Values estimated by a neural network for known or invented materials

ML-r2SCAN run on copper(II) selenide (CuSe) (space group F4̄3m, cubic) finished: shear modulus = 11.3 GPa
ML-DD-RSH-CAM run on cadmium thioaluminate (CdAl₂S₄) (space group P2₁/c, monoclinic), Mg-for-Cd substitution (remark: further charges may be stable) finished: transition level above valence band (0/-1) = 4.28 eV
ML-r²SCAN+rVV10 run on Cs3Y2Br9 (space group P-3m1), (10-11) surface, from the bulk band edges finished: ionization potential = 6.92 eV
ML-r2SCAN run on NbZn/a-HfSiO₄ (remark: a learned potential made the glass) finished: unrelaxed work of separation = 0.80 J/m²
ML-r²SCAN+rVV10 run on amorphous Si68C20Ge12 oxide (remark: a learned potential made the glass) finished: Young's modulus = 55 GPa
ML-r2SCAN run on I in Ag at 450 K finished: free energy of segregation to grain boundaries = -0.67 eV
ML-r²SCAN+rVV10 run on Fm-3m Cu(110) on Cmce P(010) (remark: this method failed a lab check) finished: work of separation = 1.62 J/m²
ML-r2SCAN run on Lu₂O₅Sr₂ (space group Cc, monoclinic), (223̄) surface finished: ionization potential = 4.21 eV
ML-r2SCAN run on Ba2CuIO6 (space group I4/mmm) finished: bulk modulus = 104 GPa
ML-r²SCAN+rVV10 with HSE06 band edges run on Fd3̄m TiW(111) [bcc (111)]/P2₁/c TaON(111̄) interface (remark: this method failed a lab check) finished: electron barrier = 0.40 eV
ML-RPBE run on zinc (Zn) (space group P6₃/mmc, hexagonal), (101̄1) surface finished: adsorption energy of H by RPBE = 0.51 eV
ML-r2SCAN run on Ge₂ScZr₂ (space group P4/mbm, tetragonal) finished: predicted band gap = 0.00 eV